# ML estimates for materials that may not exist

[ML-r2SCAN] amorphous Al60Mg33Si7 oxide (remark: a learned potential made the glass): formation energy E_f = -3.03 eV/atom
[ML-r2SCAN] C4Pt4Tb [P42/nmc] (remark: 4f levels left out): estimated energy gap = 0.00 eV